Surrogate-model predictions

Within estimated r2SCAN+rVV10, P-3m1 MgI2(01-11) on Fm-3m CaS(100) is found to have a work of separation per unit area of 0.58 J/m^2.
Within estimated r2SCAN+rVV10, As(0001) deposited on CaWO$_4$(101) (remark: this method failed a lab check: work of separation) is found to have a work of separation per unit area of 0.34 J/m^2.
NiSb(10$\bar{1}$0) deposited on TlInS$_2$(0001) was studied in estimated r2SCAN+rVV10 (remark: this method failed a lab check: work of separation), where its work of separation per unit area equals 0.48 J/m^2.
Ti$_5$Se$_4$(100) deposited on WSi$_2$(001) was studied in estimated r2SCAN+rVV10, where its work of separation per unit area equals 1.16 J/m^2.
YPt$_2$(100) deposited on SmRh(100) was studied in estimated r2SCAN+rVV10, where its work of separation per unit area equals 3.78 J/m^2.
Within estimated r2SCAN+rVV10, Ta$_2$Ni(211) deposited on Ir(100) is found to have a work of separation per unit area of 6.92 J/m^2.
Be(0001) deposited on Ni$_2$B(112) was studied in estimated r2SCAN+rVV10 (remark: this method has passed no lab check, and failed one on pairs that react), where its interface separation energy equals 3.92 J/m^2.
Hf(0001) deposited on TiC(110) was studied in estimated r2SCAN+rVV10 (remark: this method has passed no lab check, and failed one on pairs that react), where its interface separation energy equals 4.94 J/m^2.